Neither calculated nor measured, every value below is a machine-learned model's estimate of what the named method would find. Some random noise has been added.

With the estimated HSE06 functional, the pair dissociation energy (energy needed to split the neutral pair into isolated neutral defects) for a single Cr atom replacing Si as a nearest neighbour of an interstitial F atom in SiGe, ordered as zinc blende (the real alloy is random) works out to 1.6 eV.
For the pair binding strength (energy by which the neutral pair lies below its separate neutral constituents) of the Ag_Si substitutional defect and interstitial F on neighbouring sites in SiGe (F-43m), estimated HSE06 yields 1.0 eV.
Next is SiGe (F-43m) with a single Cu interstitial sitting right next to the Se_Si substitutional defect, where estimated HSE06 puts the neutral-state binding energy at 0.6 eV.
The estimated HSE06 data give the binding energy (cost of moving the two defects far apart, all species neutral) for the first-neighbour pair formed by N at a site normally held by Ge and a single W interstitial in SiGe, ordered as zinc blende (the real alloy is random) as about 2.4 eV.
Modelling a pair of adjacent defects in Ge (Fd-3m) comprising interstitial C and interstitial Co with estimated HSE06, one finds that the binding energy (cost of moving the two defects far apart, all species neutral) is 1.7 eV.
Estimated interstitial binding energy (relative to the existing neutral cluster and a distant neutral interstitial, positive if bound) for the defect in silicon made by adding the Cr_i defect to a vacancy decorated with one N on adjacent substitutional sites (estimated HSE06): about 3.09 eV.
With exchange and correlation described by estimated HSE06, the pair binding energy for the Sb_Ge substitutional defect paired with Li substituting for Ge at nearest-neighbour distance in Ge (remark: all defects neutral) is 1.77 eV.
The estimated HSE06 number for the binding energy of the first-neighbour pair formed by the Pd-on-Ge substitution and Co substituting for Ge in germanium (remark: all defects neutral) is about 0.5 eV.
Note on a pair of adjacent defects in Ge comprising Ga on a host lattice site and the Fe-on-Ge substitution: binding energy (cost of moving the two defects far apart, all species neutral) with estimated HSE06 is about -0.2 eV.
System: a pair of adjacent defects in SiGe, ordered as zinc blende (the real alloy is random) comprising substitutional N on the Ge site and an extra H atom between lattice sites; functional: estimated HSE06; defect binding energy (pair and separate parts all uncharged, positive means bound): 2.78 eV.
The estimated HSE06 prediction for the interstitial-to-cluster binding energy of an extra H atom between lattice sites held at a monovacancy with one Te substituted in its first shell in germanium (remark: all defects neutral) is about 2.3 eV.
This section concerns an interstitial Co atom paired with Cu on the Si sublattice at nearest-neighbour distance in silicon, whose pair binding energy (energy of the isolated neutral defects minus that of the neutral pair) in estimated HSE06 is about 1.7 eV.
[estimated HSE06] The association energy (energy released on pairing, with all species neutral) for a single Ni interstitial paired with one Zn atom in place of a host Ge atom at nearest-neighbour distance in SiGe (F-43m) is about 1.60 eV.
